Estimated by a model fitted to DFT

crystal; case; method; remark; ε(3+/2+) − E_v [eV]
AlN; (W_Al + S_N) complex; estimated HSE06; shallow levels aren't counted; 1.64